# Output of a DFT surrogate for known or invented materials (not first-principles results)

Na24Mn3CoBr32 (F-43m)
functional: ML-HSE06
estimated band gap: 3.46 eV

Ni30ScTi9 (I4/m)
functional: ML-r²SCAN
shear modulus: 92 GPa

trigonal YAlTeO$_{6}$ (P$\bar{3}$1c, No. 163)
functional: ML-r2SCAN, with HSE06's ε∞
static dielectric constant: 11.3

Cu$_{2}$CdGeTe$_{4}$(110)/hexagonal ZnS(10$\bar{1}$0) heterointerface
functional: ML-r2SCAN+rVV10 with HSE06 band edges
valence offset (film less substrate): 1.42 eV

amorphous Ca$_{0.7}$Hf$_{0.3}$O$_{1.3}$/single-layer MoSe$_{2}$ gate stack
functional: ML-r2SCAN with hybrid band edges
remark: a learned potential made the glass; this method failed a lab check
electron barrier: 3.06 eV

triclinic Ca$_{2}$(BO$_{3}$)(NO$_{3}$) (P1, No. 1)
functional: ML-r2SCAN+rVV10
formation energy: -2.23 eV per atom

amorphous As30Se70
functional: ML-HSE06
remark: a learned potential made the glass
estimated gap without tail states: 2.17 eV

InP$_{1-x}$Sb$_{x}$ (x = 0.1875)/In$_{x}$Al$_{1-x}$As (x = 0.25) heterostructure, pseudomorphic on InP(110)
functional: ML-HSE06 + spin-orbit coupling
remark: this method failed a lab check
hole barrier from the first layer into the second: 0.36 eV